Estimated by a model fitted to DFT

ML-predicted HSE06 run on 3C-SiC, complex of C substituting for Si and a single La atom replacing C at nearest-neighbour separation finished: pair binding energy at total charge +3 = 2.59 eV
ML-predicted HSE06 run on wurtzite AlN, Ba at a site normally held by Al adjacent to the Li-on-Al substitution finished: fixed-charge binding energy (q = -1) = 1.24 eV